Surrogate-model predictions

Q: What does ML-estimated HSE06 give for the Ge_Hf substitutional defect with the V_Zr defect as its nearest neighbour in Hf0.5Zr0.5O2 in hafnia's polar orthorhombic form, with Hf and Zr in alternate (001) planes?
A: The binding energy with pair and constituents neutral is 0.6 eV.

Task: estimate the estimated r2SCAN result for Be in interstitial configuration [0] in CaF2 in Fm-3m (fluorite-type).
Answer: migration barrier 0.79 eV